Estimates, from a fitted model

# ML-estimated coefficient of thermal conductivity [W/(m K)]; ML-estimated Debye temperature θ_D [K]; ML-estimated Young's modulus [GPa]; ML-estimated bulk modulus [GPa]; ML-estimated formation enthalpy [eV/atom]
Hg0.36Cd0.64Te 1.1 150 39 40 -0.37
K6Mo2W3Se14S2 0.9 150 26 18 -0.82
Gd2.92Fe5Pb0.08O12 4.2 490 180 160 -2.52
AlGaBi2 8 200 56 49 -0.04
KEu0.9Tm0.1Cl3 (space group Pm-3m, cubic) 1.1 200 29 24 -2.55
Mg2RuO4 6.0 520 160 140 -2.25
Ga3SbS3 1.8 270 61 46 -0.73
K2Hg3Se4 0.43 140 30 24 -0.67
NaTm(WS4)2 1.6 210 40 41 -0.99
Mg0.99Be0.01Te 6.2 200 34 40 -1.06
Sc2ZnTe4 1.5 210 55 43 -1.17
Er2Pr2Lu2Sn6O21 2.0 470 230 190 -2.87
Nb0.2La0.8Os4P12 7.1 500 270 190 -0.63
KY(MoO4)2 3.1 320 67 61 -2.54
Rb4Bi6Te16Mn5 0.64 140 31 23 -0.51
CdSiSb2 4.7 220 64 56 -0.03